Machine-learning estimates, not calculations

N on C's site next to interstitial K in diamond was studied in estimated HSE06, where its pair binding energy at total charge +1 equals 0.83 eV.

A Co atom at an interstitial site paired with a Mn interstitial in c-Si was studied in ML-predicted HSE06 (remark: shallow levels aren't counted), where its E_C − ε(+2/+1) equals 0.58 eV.

Within surrogate r2SCAN, diffusing Ti interstitials [0] in Y2O3 (bixbyite) is found to have a diffusion barrier of 1.56 eV.

Ba on Zr's site next to Ti on Zr's site in monoclinic ZrO2 (space group P21/c) was studied in ML-estimated HSE06 (remark: shallow levels aren't counted), where its -2/-3 transition level relative to the CBM (downward) equals 0.83 eV.

An extra, interstitial Cu atom beside Fe replacing a Hf atom in monoclinic HfO2 was studied in ML-predicted HSE06, where its binding energy for Fe_Hf(-1) + Cu_i(+1) → Fe_Hf–Cu_i(0) equals 1.02 eV.

As on Ga's site next to Zn on Ga's site in zinc-blende GaP was studied in ML-predicted HSE06 (remark: shallow levels aren't counted), where its ε(0/-1) − E_V equals 1.54 eV.

Within ML-HSE06, Nb in place of one Mo atom paired with interstitial C in 2H-MoS2 (remark: shallow levels aren't counted) is found to have a transition level above valence band (0/-1) of 1.27 eV.

Ca in place of one Al atom next to Cl substituting for O in theta-Al2O3 was studied in surrogate HSE06, where its binding energy (positive if they attract) (Ca_Al(-1) + Cl_O(+1) → Ca_Al–Cl_O(0)) equals 0.95 eV.